Machine-learning estimates, not calculations

[ML-r²SCAN+rVV10] P63mc MoN(10-10) on I41md NbAs(001): ideal work of separation (W_sep) = 4.6 J/m2